Estimates for ideal, clean interfaces

| Crystal | Theory | Remark | Work of separation W_sep [J/m2] |
|---|---|---|---|
| Ti3B4(001) (Immm) on a Ta2O5(111) (C2/c) substrate | ML-r2SCAN+rVV10 | this method failed a lab check: work of separation | 2.72 |
| Mo3Ga(110) (Pm-3n) on a Nb3Pt(110) (Pm-3n) substrate | ML-r2SCAN+rVV10 | - | 6.26 |
| Ta2Se(001) (P4/nmm) on an AuBr(001) (P42/ncm) substrate | ML-r2SCAN+rVV10 | this method failed a lab check: work of separation | 0.31 |
| Mg(10-11) (P63/mmc) on a ZnAl2O4(110) (Fd-3m) substrate | ML-r2SCAN+rVV10 | this method failed a lab check: work of separation | 1.57 |